Estimates from a network trained on simulations (not calculations)

[ML-r2SCAN] RhBaSi2 in Cmcm: reflectance at 450 nm = 36.1 %
[ML-r2SCAN] B2Ru5Pt5C2 in Pm-3m: reflectance at 450 nm = 57.3 %